These calculated values have been blurred a little, so none is exact

- monoclinic HfO2 [P21/c], Lu on Hf's site next to interstitial F: approximate DFT-HSE06 (remark: Lu_Hf–F_i(+1) can rearrange into a lower defect; the host may rearrange around Lu_Hf–F_i(+1); a lower state of Lu_Hf–F_i(+1) may be missing; Lu_Hf–F_i(0) can rearrange into a lower defect; the host may rearrange around Lu_Hf–F_i(0); Lu_Hf–F_i can rearrange into a lower defect) E(+/0) - E$_{VBM}$ 0.62 eV
- alpha-Al2O3 [R-3c], C on O's site next to Zr on Al's site: approximate DFT-HSE06 E(0/-) - E$_{VBM}$ 4.61 eV